Surrogate-model predictions for real and hypothetical materials

| Compound | Space group | Functional | Result |
|---|---|---|---|
| Ba<sub>2</sub>IrPtO<sub>6</sub> | Fm-3m | ML-r2SCAN | states at Fermi level 0.435 per eV per atom |
| LaYMg2Cu4Au3 | P-31m | ML-r2SCAN | unscreened plasma energy of free electrons 4.76 eV |